Estimates, from a fitted model

Columns: ML-estimated forbidden gap [electronvolts]; ML-estimated highest phonon frequency [cm⁻¹]
AgGa0.08In0.92S2: 2.0 340
Na0.2Rb0.8Br: 6.7 120
KCeZnTe3: 1.7 200
SrNb2.8Ta1.2S8: 0.35 420
SbSCl0.4I0.6: 2.0 320
Rb2SnBr1.4Cl4.6: 3.8 300
YbKO2: 4.5 510
Ba0.9Eu0.1Se: 2.8 150
Mn2Sb2Sn2O: 0.26 360
Hf0.15Ti1.85O4: 3.2 830
Ba2As0.96Bi1.04S5 (P2_1): 1.7 380
Al0.95Ga0.05As0.28Sb0.72: 1.5 360
FeNdS3: 0.72 360
Ag3Zn1.6Ni0.4Ga3O8: 2.6 710
RbSF4.8Pd0.2: 3.0 790
MgI1.9Br0.1: 5.0 270